Surrogate-model predictions

TaC in No. 225, migration of the Cd_Ta–V_Ta pair, rock-salt | ML-estimated r2SCAN meta-GGA | migration barrier: 4.56 eV
diamond-cubic Ge in Fd-3m, Al on Ge's site next to Au on Ge's site | surrogate HSE06 hybrid DFT (remark: shallow levels aren't counted) | transition level below conduction band (-1/-2): 0.28 eV
BAs in No. 216, molybdenum diffusing interstitially, zinc-blende, singly positive | ML-predicted HSE06 hybrid DFT | migration barrier: 1.87 eV
wurtzite ZnO, gallium–copper defect pair (Ga_Zn–Cu_i) | ML-estimated HSE06 hybrid DFT | binding energy (positive if they attract) (between neutral defects): -0.53 eV